Estimated by a model fitted to DFT

We ran ML-estimated r2SCAN+rVV10 on P63/mmc Hf3Al3C5(0001) on Pbam Y4C5(010) and found that its work of separation W_sep is 2.7 J/m².

When P4/mmm FePt(101) on P63mc MgTe(10-10) is calculated with ML-estimated r2SCAN+rVV10 (remark: this method failed a lab check: work of separation), the work of separation W_sep is 1.2 J/m².